# Estimates from a network trained on simulations for materials that may not exist

According to ML-r2SCAN, a neutral missing platinum atom (v_Pt) in beta-ZrPt (Pt-rich regime) has a defect formation enthalpy ΔH_f of 1.77 eV.
According to ML-r2SCAN+U, a neutral missing manganese atom (v_Mn) in barium scandium manganese selenide (BaScMn2Se5) (P4/mmm, No. 123) (Mn-rich regime) has a defect formation enthalpy ΔH_f of 2.27 eV.